Compound, Symmetry, System, Method, Remark, (+1/0) charge transition level above the VBM [eV]
BeTe, "F-43m, cubic", Te self-interstitial, ML-r2SCAN with HSE06 band edges, further charges may be stable, 0.42
Cu2Y4O7, "C2/m, monoclinic", Cu self-interstitial, ML-HSE06, further charges may be stable, 2.67
GeSb2Te2Se2, "Ama2, orthorhombic", Ce-on-Ge substitution, ML-HSE06, further charges may be stable, 0.23
Mg2GeSiP4, "I-4, tetragonal", antisite Ge on the Mg sublattice, ML-r2SCAN with HSE06 band edges, further charges may be stable, 1.44
InBa4SbO8, "Cmc2_1, orthorhombic", Cl-on-O substitution, ML-HSE06, further charges may be stable, 3.59
Sb2TeSe2, "R3m, rhombohedral", antisite Sb on the Se sublattice, ML-HSE06, further charges may be stable, 0.21
Sr2GaGeN, P21/m, Sb on Ga's site, ML-HSE06, further charges may be stable, 0.39
AlCa3P3, "Pnma, orthorhombic", Sb-on-Al substitution, ML-HSE06, further charges may be stable, 0.88
LaLi3O3, "R-3c, rhombohedral", Cl-on-O substitution, ML-HSE06, further charges may be stable, 4.80
TiInLaBaO6, "P3m1, trigonal", H interstitial, ML-HSE06, further charges may be stable, 3.86
SnSiO4, I41md, Sn vacancy, ML-r2SCAN with HSE06 band edges, further charges may be stable, 1.19
AlBa2SbO6, "Fm-3m, cubic", F-on-O substitution, ML-HSE06, further charges may be stable, 3.32